Surrogate-model predictions

ML-estimated r2SCAN+rVV10 predicts that Sr(111) on LaPO4(010) (monazite structure) (remark: this method failed a lab check: a work of adhesion's change between two substrates) has a work of separation (WoS) of 0.59 J/m2. ML-estimated r2SCAN+rVV10 gives the Cu$_{3}$VS$_{4}$(110)/cubic copper(I) iodide (110) interface a work of interfacial separation of 0.53 J/m2. ML-estimated r2SCAN+rVV10 predicts that the tetragonal germanium dioxide (100)/lanthanum oxybromide (001) interface has a work of interfacial separation of 0.22 J/m2. ML-estimated r2SCAN+rVV10 predicts that R-3m TlSbTe2(0001) on C2/m Zn2V2O7(110) has a work of interfacial separation of 0.3 J/m2. ML-estimated r2SCAN+rVV10 gives Pm-3m VTc(100) on F-43m CdTe(100) (remark: this method failed a lab check: work of separation) a work of interfacial separation of 2.34 J/m2. ML-estimated r2SCAN+rVV10 gives the thulium(10-10)/Mo$_{3}$Te$_{4}$(10-11) interface a work of interfacial separation of 2.42 J/m2. ML-estimated r2SCAN+rVV10 predicts that the AuSn$_{4}$(110)/CdZnTe$_{2}$(100) [zincblende (110)] interface (remark: this method failed a lab check: work of separation) has a work of interfacial separation of 0.62 J/m2. ML-estimated r2SCAN+rVV10 gives the monoclinic molybdenum dioxide (010)/indium(110) interface a work of interfacial separation of 0.95 J/m2. ML-estimated r2SCAN+rVV10 gives the MnIr(101)/CaMgC$_{2}$O$_{6}$(10-14) interface (remark: this method failed a lab check: work of separation) a work of interfacial separation of 0.74 J/m2. ML-estimated r2SCAN+rVV10 gives the yttrium sesquicarbide (110)/lanthanum yttrium oxide (100) interface (remark: this method failed a lab check: work of separation) a work of interfacial separation of 1.78 J/m2. ML-estimated r2SCAN+rVV10 predicts that the barium stannate (100)/arsenic triselenide (010) interface has a work of interfacial separation of 0.45 J/m2. ML-estimated r2SCAN+rVV10 predicts that the nickel monoboride (111)/bismuth oxychloride (001) interface (remark: this method failed a lab check: work of separation) has a work of interfacial separation of 0.32 J/m2. ML-estimated r2SCAN+rVV10 gives the scandium diboride (11-20)/SmRh(110) interface a work of interfacial separation of 3.06 J/m2. ML-estimated r2SCAN+rVV10 predicts that the LaRh(010)/bismuth indate (010) interface (remark: this method failed a lab check: work of separation) has a work of interfacial separation of 1.69 J/m2. ML-estimated r2SCAN+rVV10 gives the V$_{3}$Ge(110)/aluminum(110) interface a work of interfacial separation of 4.53 J/m2. ML-estimated r2SCAN+rVV10 predicts that aluminum(001)/barium oxide (110) (remark: this method failed a lab check: a work of adhesion's change between two substrates) has a work of separation (WoS) of 1.45 J/m2. ML-estimated r2SCAN+rVV10 gives the tungsten mononitride (10-12)/RbHoS$_{2}$(0001) interface (remark: this method failed a lab check: work of separation) a work of interfacial separation of 0.43 J/m2. ML-estimated r2SCAN+rVV10 predicts that Ce(111) on NiGe(011) (MnP structure) (remark: this method has passed no lab check, and failed one on pairs that react) has a work of separation (WoS) of 3.1 J/m2. ML-estimated r2SCAN+rVV10 predicts that cerium(001)/lanthanum aluminate (10−14) (remark: this method failed a lab check: a work of adhesion's change between two substrates) has a work of separation (WoS) of 2.15 J/m2. ML-estimated r2SCAN+rVV10 predicts that I-42m V3S(110) on F-43m ScPdSb(110) (remark: this method failed a lab check: work of separation) has a work of interfacial separation of 2.17 J/m2. ML-estimated r2SCAN+rVV10 predicts that the SrZrN$_{2}$(10-14)/silver sulfate (111) interface has a work of interfacial separation of 1.46 J/m2. ML-estimated r2SCAN+rVV10 gives the trichromium silicide (110)/dicopper tin trisulfide (010) interface (remark: this method failed a lab check: work of separation) a work of interfacial separation of 3.66 J/m2. ML-estimated r2SCAN+rVV10 predicts that the chromium monoboride (111)/calcium orthostannate (101) interface (remark: this method failed a lab check: work of separation) has a work of interfacial separation of 1.49 J/m2. ML-estimated r2SCAN+rVV10 predicts that Fm-3m Ca(100) on P4/nmm NaMgAs(101) (remark: this method failed a lab check: work of separation) has a work of interfacial separation of 0.78 J/m2. ML-estimated r2SCAN+rVV10 predicts that the scandium digermanide (010)/hafnium disulfide (0001) interface (remark: this method failed a lab check: work of separation) has a work of interfacial separation of 1.45 J/m2. ML-estimated r2SCAN+rVV10 predicts that the TiRu(100)/SrMg(100) interface has a work of interfacial separation of 3.24 J/m2. ML-estimated r2SCAN+rVV10 predicts that the fcc cobalt(100)/RbDyS$_{2}$(11-20) interface (remark: this method failed a lab check: work of separation) has a work of interfacial separation of 1.5 J/m2. ML-estimated r2SCAN+rVV10 gives the tetragonal barium titanate (110)/copper gallium diselenide (101) interface a work of interfacial separation of 0.72 J/m2. ML-estimated r2SCAN+rVV10 predicts that the SRO(010)/Zr$_{5}$Te$_{4}$(110) interface has a work of interfacial separation of 2.28 J/m2. ML-estimated r2SCAN+rVV10 gives Pbcn W2C(101) on P63/mmc Sc2O2S(0001) (remark: this method failed a lab check: work of separation) a work of interfacial separation of 1.89 J/m2. ML-estimated r2SCAN+rVV10 predicts that the hexagonal carbon(0001)/Y$_{5}$Si$_{3}$(0001) interface has a work of interfacial separation of 0.99 J/m2. ML-estimated r2SCAN+rVV10 predicts that the YbHg(111)/lanthanum oxyselenide (0001) interface (remark: this method failed a lab check: work of separation) has a work of interfacial separation of 0.87 J/m2.